Compound; Symmetry; System; Method; Remark; Result
CuAu₄TiS₈; Pmma; -; ML-DFT-r2SCAN; -; estimated electronic band gap 0.00 eV
ordered SrIn₀.₅Ga₁.₅; P3m1; -; ML-DFT-r2SCAN; -; shear modulus 34.4 GPa
K3PaCl7; P1; interstitial H; an ML model of the study of a defect (r2SCAN+rVV10, against HSE06's band edges); further charges may be stable; formation energy of the defect with the Fermi level at mid-gap, under growth conditions that favour it 1.59 eV
Mg₂CdZn₂Se₅; C2; temperature: 300; ML-r2SCAN+rVV10; -; κ_L (avg., isotopically pure, 300 K, r2SCAN-BTE) 6.7 W/m·K
MgBeSn₂P₄; I4̄; (101) facet; ML-r2SCAN+rVV10; -; surface energy 1.03 J m⁻²
LiCu₄Cd₁₀Ga₅S₂₀; I4̄; temperature: 300; ML-r2SCAN+rVV10; -; κ_L (avg., isotopically pure, 300 K, r2SCAN-BTE) 3.8 W/m·K
bilayer CoSb2O3I2; -; -; ML-r2SCAN+rVV10; this method failed a lab check; separation energy per unit area 0.248 J m⁻²
In(101) on top of CdCl₂(0001); -; -; ML-r2SCAN+rVV10 with HSE06 band edges; this method failed a lab check; n-type Schottky barrier height 0.22 eV
MgTa₂N₃; Immm; (150) facet; ML-DFT-r2SCAN; -; surface energy 1.62 J m⁻²
Sc₂PbTe; R3̄m; -; ML-PBEsol + spin-orbit coupling; -; bulk resistivity at room temperature 27.7 micro-ohm cm
amorphous As₁₉Sb₃₃Te₄₈; -; -; ML-r2SCAN+rVV10; a learned potential made the glass; ΔE_form 0.05 eV/atom
TiO₂(112) [I4₁/amd]/AgI(111)B heterojunction; -; -; ML-r2SCAN+rVV10 with HSE06 band edges; -; ΔE_v (TiO₂ relative to AgI) -2.76 eV
amorphous As₃₅Se₁₅S₅₀; -; -; ML-r2SCAN+D3; a learned potential made the glass; energy of formation per atom -0.04 eV/atom
SiO₂/HfO₂ (amorphous, dipole layer: Ag oxide, cation dose: 10.9×10¹⁴/cm²); -; -; ML-DFT-r2SCAN; "a learned potential made the glass; this method failed a lab check; the HfO2 is largely crystalline"; V_t shift -0.945 V
Sm₂W₂O₉; P2₁/c; -; ML-r2SCAN+U; -; total (electronic + ionic) dielectric constant 21.7
CrSnVO6; P42nm; -; ML-r2SCAN+U; without LO-TO splitting; ω_max(Γ) 792 1/cm